Surrogate-model predictions

crystal	method	remark	result
Pnma SrIn2O4(101) on P-3m1 HfSe2(0001)	ML-r2SCAN+rVV10	-	separation work 0.27 J/m2
film of WB(112) on TiC(100)	ML-r2SCAN+rVV10	-	separation work 3.62 J/m2
film of IrO2(100) on Cs2P3(111)	ML-r2SCAN+rVV10	this method failed a lab check: work of separation	separation work 1.07 J/m2
film of MoGe2(001) on CaTi2O4(010)	ML-r2SCAN+rVV10	-	separation work 2.23 J/m2
film of NbIr3(100) on Zr5Si3(10-10)	ML-r2SCAN+rVV10	-	separation work 5.87 J/m2
film of cubic NbN(100) on B2O3(01-11)	ML-r2SCAN+rVV10	this method failed a lab check: work of separation	separation work 0.57 J/m2
film of V3Si(100) on AlTi4N3(0001)	ML-r2SCAN+rVV10	-	separation work 4.57 J/m2
film of SrSn(111) on Mo(100)	ML-r2SCAN+rVV10	-	separation work 2.44 J/m2
Pt3Sn(111) on top of La-ended X1 oxyorthosilicate-type La2SiO5(010)	ML-r2SCAN+rVV10	this method failed a lab check: a work of adhesion's change between two substrates	ideal work of separation (W_sep) 0.98 J/m2
film of Tc(0001) on orthorhombic SrZrO3(001)	ML-r2SCAN+rVV10	this method failed a lab check: work of separation	separation work 1.84 J/m2
Fm-3m HoS(100) on I4/mcm AgAuF4(100)	ML-r2SCAN+rVV10	this method failed a lab check: work of separation	separation work 3.58 J/m2
film of CsPbCl3(100) on SrMoO4(001)	ML-r2SCAN+rVV10	-	separation work 0.59 J/m2